Machine-learning estimates, not calculations

According to ML-r²SCAN+rVV10, P4/mbm Nb3B2(100) on Fm-3m NaBr(100) (remark: this method failed a lab check: work of separation) has a W_sep of 0.7 J/m².
At the ML-r²SCAN+rVV10 level, CdGeAs2(110) (I-42d) with a TaAs2(20-1) (C2/m) overlayer (remark: this method failed a lab check: work of separation) shows a W_sep of 1.3 J/m².
According to ML-r²SCAN+rVV10, YAg(100) (Pm-3m) with a Cu6Sn5(001) (C2/c) overlayer has a W_sep of 2.8 J/m².
According to ML-r²SCAN+rVV10, LuS(100) (Fm-3m) with an In(110) (I4/mmm) overlayer has a W_sep of 1.1 J/m².
At the ML-r²SCAN+rVV10 level, SbI3(0001) (R-3) with a Cd(0001) (P6_3/mmc) overlayer (remark: this method failed a lab check: work of separation) shows a W_sep of 0.3 J/m².
According to ML-r²SCAN+rVV10, Rh(111)/spinel-type ZnAl2O4(001) (remark: this method failed a lab check: a work of adhesion's change between two substrates) has a W_sep of 1.3 J/m².
At the ML-r²SCAN+rVV10 level, Pm-3n Cr3Si(111) on Fm-3m DyH2(111) shows a W_sep of 3.1 J/m².
At the ML-r²SCAN+rVV10 level, WP2(021) (Cmc2_1) with a NbAs(001) (I4_1md) overlayer shows a W_sep of 3.7 J/m².
At the ML-r²SCAN+rVV10 level, BaPd(111) (Cmcm) with a HfSi(110) (Pnma) overlayer shows a W_sep of 1.9 J/m².
According to ML-r²SCAN+rVV10, V(110)/MnP-type PtSi(210) (remark: this method has passed no lab check, and failed one on pairs that react) has a W_sep of 3.9 J/m².
According to ML-r²SCAN+rVV10, Ta(100) (Im-3m) with a MgAu(111) (Pm-3m) overlayer has a W_sep of 3.2 J/m².
At the ML-r²SCAN+rVV10 level, ZnTe(110) (F-43m) with a Sm(0001) (P6_3/mmc) overlayer (remark: this method failed a lab check: work of separation) shows a W_sep of 1.6 J/m².
According to ML-r²SCAN+rVV10, LaPb3(100) (Pm-3m) with a Co(100) (Fm-3m) overlayer has a W_sep of 2.7 J/m².
According to ML-r²SCAN+rVV10, CaSb2O6(10-12) (P-31m) with a RbLaSe2(0001) (R-3m) overlayer has a W_sep of 0.5 J/m².
At the ML-r²SCAN+rVV10 level, Pm-3m YPt3(110) on Im-3m Fe(100) shows a W_sep of 4 J/m².
According to ML-r²SCAN+rVV10, Ti2O3(11-20) (R-3c) with a Co(0001) (P6_3/mmc) overlayer has a W_sep of 2.7 J/m².